Learned estimates of DFT results for real and hypothetical materials.

With ML-HSE06, we obtain for La on Sr's site in SrSiN2 in P21/c (remark: further charges may be stable) a transition level above valence band (+1/0) of 3.4 eV. With ML-HSE06 + spin-orbit coupling, we obtain for In0.25Ga0.75As0.75Sb0.25/AlAs0.75Sb0.25 on InP(110) (remark: this method failed a lab check) a hole barrier from the first layer into the second of 0.4 eV. Calculations on tetragonal O6 Ti1 V2 in No. 92 with ML-HSE06 yield a predicted band gap of 2.2 eV. With ML-r2SCAN+rVV10, we obtain for orthorhombic SrCaSn(101) on rhombohedral RbYS₂(10-11) (remark: this method failed a lab check) a work of separation of 0.7 J/m².